Values estimated by a neural network (not simulated directly)

Compound & Space group & Case & Functional & Remark & (0/−1) defect level above the top of the valence band [eV] \\
\hline
Cu$_2$CaGe$_4$Se$_5$S & P$\bar{1}$, #2 & germanium vacancy (VGe) & ML-r²SCAN+rVV10 with HSE06 band edges & further charges may be stable & 0.03 \\
Ca$_7$HfB$_6$O$_{18}$ & R$\bar{3}$, #148 & oxygen vacancy (VO) & ML-r²SCAN with HSE06 band edges & further charges may be stable & 5.84 \\
KZnF$_3$ (potassium zinc fluoride) & Pm$\bar{3}$m, #221 & fluorine vacancy (VF) & ML-DD-RSH-CAM & further charges may be stable & 8.46 \\
GaCdPS & R3m, #160 & phosphorus-on-sulfur antisite defect (PS) & ML-hybrid DFT (HSE06) & further charges may be stable & 0.48 \\
Hf$_3$SiO$_8$ & I$\bar{4}$2m, #121 & nitrogen substituting for oxygen (NO) & ML-hybrid DFT (HSE06) & further charges may be stable & 1.90 \\
HfLaBO$_5$ & P3$_1$, #144 & nitrogen substituting for oxygen (NO) & ML-DD-RSH-CAM & further charges may be stable & 2.93 \\
BaSiSb$_2$ & Pna2$_1$, #33 & native antimony interstitial (Sb$_{i}$) & ML-r²SCAN with HSE06 band edges & further charges may be stable & 0.41 \\
GaF3 & R-3c & V on Ga's site & ML-hybrid DFT (HSE06) & further charges may be stable & 6.85 \\
Sr2Zr3O8 & C2/m & Al on Zr's site & ML-r²SCAN with HSE06 band edges & further charges may be stable & 1.45 \\
Zn$_4$P$_6$N$_{12}$S & I$\bar{4}$3m, #217 & native sulfur interstitial (S$_{i}$) & ML-r²SCAN with HSE06 band edges & further charges may be stable & 4.10 \\
Zr3SiO8 & I-42m & Nb on Zr's site & ML-r²SCAN with HSE06 band edges & further charges may be stable & 4.51 \\
MoW$_2$S$_6$ & P$\bar{6}$m2, #187 & hydrogen interstitial (H$_{i}$) & ML-r²SCAN+rVV10 with HSE06 band edges & further charges may be stable & 1.31 \\